YPd5P2 (Immm)
functional: ML-r2SCAN meta-GGA
shear modulus: 44.9 GPa

ordered Ti0.375Zr0.625(0 0 1) surface (C2/m)
functional: an ML model of the study of adsorption in HSE06 (starting from r2SCAN's structures)
adsorption energy of H by HSE06: -1.25 eV